Machine-learning estimates, not calculations

According to ML-estimated r2SCAN+rVV10, P-3m1 PtTe2(0001) on Fm-3m Pt(100) has a work of separation of 2.27 J/m². At the ML-estimated r2SCAN+rVV10 level, I41md NbAs(001) on P63/mmc CaIn2P2(0001) (remark: this method failed a lab check: work of separation) shows a work of separation of 2.86 J/m². At the ML-estimated r2SCAN+rVV10 level, the FePt(001)/SrAgP(10-10) interface (remark: this method failed a lab check: work of separation) shows a work of separation of 2.3 J/m². At the ML-estimated r2SCAN+rVV10 level, the YCu5(0001)/trigonal GeO2(10-10) interface (remark: this method failed a lab check: work of separation) shows a work of separation of 3.15 J/m². At the ML-estimated r2SCAN+rVV10 level, Fd-3m LaRu2(100) on Pnma IrGe(011) shows a work of separation of 3.38 J/m². According to ML-estimated r2SCAN+rVV10, the Na(110)/hexagonal YSi2(10-10) interface has a work of separation of 1.05 J/m². At the ML-estimated r2SCAN+rVV10 level, the V3B2(100)/cubic GeTe(100) interface (remark: this method failed a lab check: work of separation) shows a work of separation of 3.53 J/m². According to ML-estimated r2SCAN+rVV10, Fm-3m PrH2(110) on Amm2 BaTiO3(100) (remark: this method failed a lab check: work of separation) has a work of separation of 1.75 J/m². At the ML-estimated r2SCAN+rVV10 level, Fd-3m LuIr2(111) on Fd-3m NdMg2(111) shows a work of separation of 3.67 J/m². According to ML-estimated r2SCAN+rVV10, the Co2Si(101)/MnTe(0001) interface (remark: this method failed a lab check: work of separation) has a work of separation of 1.99 J/m². According to ML-estimated r2SCAN+rVV10, the WP2(021)/CoSi2(111) interface has a work of separation of 1.86 J/m². At the ML-estimated r2SCAN+rVV10 level, the CoSi(100)/HfIr3(110) interface shows a work of separation of 4.5 J/m². According to ML-estimated r2SCAN+rVV10, the CoSi(110)/NbIr3(110) interface has a work of separation of 4.7 J/m². According to ML-estimated r2SCAN+rVV10, the NbC(100)/Ba2ZnBi2(010) interface (remark: this method failed a lab check: work of separation) has a work of separation of 0.87 J/m². According to ML-estimated r2SCAN+rVV10, the NdGa2(10-11)/body-centered cubic W(100) interface has a work of separation of 3.88 J/m². According to ML-estimated r2SCAN+rVV10, the YF3(101)/LuNbO4(010) interface has a work of separation of 0.85 J/m². According to ML-estimated r2SCAN+rVV10, the ScAuSn(110)/La2TiO5(100) interface has a work of separation of 1.77 J/m². According to ML-estimated r2SCAN+rVV10, the ZrSi(010)/Bi2Te3(0001) interface (remark: this method failed a lab check: work of separation) has a work of separation of 0.59 J/m². According to ML-estimated r2SCAN+rVV10, the V5Si3(110)/ZrGeO4(001) interface (remark: this method failed a lab check: work of separation) has a work of separation of 2.31 J/m². At the ML-estimated r2SCAN+rVV10 level, Fm-3m Co2MnAl(100) on Pnma Cr3C2(001) shows a work of separation of 5.32 J/m². At the ML-estimated r2SCAN+rVV10 level, the Nb3Si2(100)/YN(100) interface (remark: this method failed a lab check: work of separation) shows a work of separation of 2.48 J/m². At the ML-estimated r2SCAN+rVV10 level, the LaRh(111)/Dy(10-10) interface shows a work of separation of 2.03 J/m². At the ML-estimated r2SCAN+rVV10 level, the ScSi(111)/IrO2(100) interface shows a work of separation of 4.7 J/m². According to ML-estimated r2SCAN+rVV10, the V3Ge(111)/Pt(100) interface has a work of separation of 5.62 J/m².